{"compound": "NdLuF6", "space_group": "Aea2", "method": "ML-DFT (r2SCAN)", "n_max − n_min": 0.034}
{"compound": "intermetallic Sr₄NiAu₂", "space_group": "C2/m", "method": "ML-DFT (r2SCAN)", "predicted fundamental gap including spin–orbit effects [eV]": 0.00}
{"compound": "KRb₂Hf₂Ga₂Br₁₇", "space_group": "P2/m", "method": "ML-r2SCAN+rVV10 shifted to the HSE06 gap", "Abbe's number": 21.8}
{"compound": "BaCuSn3", "space_group": "Cmcm", "method": "ML-DFT (r2SCAN)", "stiffness matrix element C12 [GPa]": 39}
{"compound": "intermetallic LaMg₅Ag₄", "space_group": "P4/mmm", "method": "ML-DFT (r2SCAN)", "stiffness matrix element C11 [GPa]": 71}
{"compound": "ScAgS2", "space_group": "P-421m", "method": "ML-DFT (r2SCAN)", "sum of IR intensities [km/mol]": 2705}
{"compound": "dysprosium manganese silicide (Dy₂Mn₃Si₅)", "space_group": "Ibam", "method": "ML-DFT (r2SCAN)", "reflectance at a wavelength of 550 nm [%]": 47.7}
{"compound": "intermetallic Ba₂Be₄Sn₃Bi", "space_group": "P4̄m2", "method": "ML-DFT (r2SCAN)", "luminous transmittance T_lum for a 10 nm thin film [%]": 23.0}
{"compound": "intermetallic HoAl₂Ga₂Sn", "space_group": "R3̄m", "method": "ML-DFT (r2SCAN)", "hyperbolic window width [eV]": 0.000}
{"compound": "Ti₄FeC₂P", "space_group": "P6̄m2", "method": "ML-DFT (r2SCAN)", "minimum plasma energy ħω_p [eV]": 1.20}
{"compound": "Cs2TlFeBr6", "space_group": "Fm-3m", "method": "ML-r2SCAN+rVV10", "hole density-of-states effective mass [m₀]": 0.79}
{"compound": "Sr₁₃Nb₅SnRu₄O₃₅", "space_group": "I4/m", "method": "ML-DFT (r2SCAN)", "largest local moment [Bohr magnetons]": 1.02}